Machine-learning estimates, not calculations

compound & space group & system & functional & remark & result \\
\hline
3C-SiC & F-43m, no. 216 & B on the Si site next to O on the Si site (B_Si–O_Si) & estimated hybrid DFT (HSE06) & - & binding energy for neutral defects (energy cost of separating the pair) 1.87 eV \\
2H-WSe2 & P63/mmc & interstitial Cr next to interstitial H & ML-estimated hybrid DFT (HSE06) & - & binding energy for Cr_i^0 + H_i^0 -> (Cr_i–H_i)^0 (energy cost of separating the pair) 0.82 eV \\
α-quartz SiO2 & - & P on the Si site next to an interstitial Li atom (P_Si–Li_i) & surrogate hybrid DFT (HSE06) & shallow levels aren't counted & transition level ε(+2/0) measured from the VBM 4.31 eV \\
bixbyite Y2O3 & Ia-3, no. 206 & Hf_i migration, charge state +2 & estimated hybrid DFT (HSE06) & - & migration barrier 2.15 eV \\
MgO & Fm-3m, no. 225 & B on the Mg site next to C on the O site (B_Mg–C_O) & ML-estimated hybrid DFT (HSE06) & - & binding energy for B_Mg^+1 + C_O^0 -> (B_Mg–C_O)^+1 (energy cost of separating the pair) 1.97 eV \\
ferroelectric orthorhombic HfO2 & - & In on the Hf site next to Y on the Hf site (In_Hf–Y_Hf) & surrogate hybrid DFT (HSE06) & - & binding energy for In_Hf^-1 + Y_Hf^-1 -> (In_Hf–Y_Hf)^-2 (energy cost of separating the pair) -0.14 eV \\
bixbyite In2O3 & - & Hf on the In site next to an interstitial N atom (Hf_In–N_i) & ML-estimated hybrid DFT (HSE06) & - & binding energy for Fermi level at the host's own trapped hole's level (energy cost of separating the pair) -0.85 eV \\
α-quartz GeO2 & P3121 & Zn on Ge's site next to a vacancy of Ge & surrogate hybrid DFT (HSE06) & - & binding energy for neutral defects (energy cost of separating the pair) 2.31 eV \\
diamond-cubic Ge & Fd-3m, no. 227 & interstitial F atom next to an interstitial Li atom (F_i–Li_i) & ML-predicted hybrid DFT (HSE06) & - & binding energy for F_i^-1 + Li_i^+1 -> (F_i–Li_i)^0 (energy cost of separating the pair) 0.55 eV \\
YOF & R-3m & B migration by the vacancy mechanism, rhombohedral, on Y's site, paired with a vacancy of Y, charge -3 & ML-estimated DFT (r2SCAN) & - & migration barrier 2.33 eV \\
α-Al2O3 & R-3c, no. 167 & N on the O site next to Se on the O site (N_O–Se_O) & ML-hybrid DFT (HSE06) & - & binding energy for neutral defects (energy cost of separating the pair) 0.45 eV \\
cubic Sc2O3 & Ia-3 & Be on Sc's site next to Zr on Sc's site & surrogate hybrid DFT (HSE06) & shallow levels aren't counted & transition level ε(+1/0) measured from the VBM 0.82 eV \\
wurtzite AlN & P6_3mc, no. 186 & N antisite on the Al site next to Si on the Al site (N_Al–Si_Al) & ML-estimated hybrid DFT (HSE06) & shallow levels aren't counted & transition level ε(+2/+1) measured from the VBM 1.68 eV \\
InGaZnO4 & P2/m, no. 10 & La on the In site next to Ta on the Ga site (La_In–Ta_Ga), modeled as an ordered alloy & surrogate hybrid DFT (HSE06) & - & binding energy for La_In^0 + Ta_Ga^+2 -> (La_In–Ta_Ga)^+2 (energy cost of separating the pair) 0.15 eV \\
ordered Hf0.5Zr0.5O2 & Pc, no. 7 & K on the Hf site next to La on the Hf site (K_Hf–La_Hf), modeled as an ordered alloy & ML-predicted hybrid DFT (HSE06) & shallow levels aren't counted & transition level ε(+1/0) measured from the VBM 0.68 eV \\
C & Fd-3m & Te migration by the vacancy mechanism, diamond-cubic, on C's site, paired with a vacancy of C, charge +2 & surrogate DFT (r2SCAN) & - & migration barrier 11.3 eV \\
diamond cubic Si & Fd-3m, no. 227 & Lu substitutional next to a Ti substitutional (Lu_Si–Ti_Si) & ML-hybrid DFT (HSE06) & - & binding energy for Lu_Si^0 + Ti_Si^0 -> (Lu_Si–Ti_Si)^0 (energy cost of separating the pair) 0.44 eV \\
zinc blende Si0.5Ge0.5 & F-43m, no. 216 & Au on the Si site next to N on the Ge site (Au_Si–N_Ge), modeled as an ordered alloy & estimated hybrid DFT (HSE06) & shallow levels aren't counted & transition level ε(-1/-2) measured down from the CBM 0.13 eV \\
wurtzite ZnO & P6_3mc, no. 186 & P on the O site next to Si on the Zn site (P_O–Si_Zn) & ML-hybrid DFT (HSE06) & shallow levels aren't counted & transition level ε(+2/+1) measured from the VBM 0.33 eV \\
rhombohedral LaAlO3 & R-3c & Cd on La's site next to Hf on Al's site & ML-hybrid DFT (HSE06) & - & binding energy for Cd_La^-1 + Hf_Al^+1 -> (Cd_La–Hf_Al)^0 (energy cost of separating the pair) 0.43 eV \\
hexagonal La2O3 & P-3m1, no. 164 & Al on the La site next to Cd on the La site (Al_La–Cd_La) & ML-hybrid DFT (HSE06) & - & binding energy for neutral defects (energy cost of separating the pair) 0.34 eV \\
wurtzite BeO & P6_3mc, no. 186 & Ti_i migration, charge state +4 & estimated DFT (r2SCAN) & - & migration barrier 2.29 eV \\
hexagonal GaN & - & Ni on the Ga site next to an interstitial vanadium atom & surrogate hybrid DFT (HSE06) & - & binding energy for neutral defects (energy cost of separating the pair) 3.24 eV \\
beta-Ga2O3 & - & C on the O site next to an interstitial Cr atom (C_O–Cr_i) & ML-predicted hybrid DFT (HSE06) & - & binding energy for EF at midgap (energy cost of separating the pair) 0.07 eV \\